Properties predicted by machine learning for real and hypothetical materials:

Sm₄MgNi [F4̄3m] by ML-r²SCAN => imaginary part of the interband dielectric function at 1.5 eV 24.7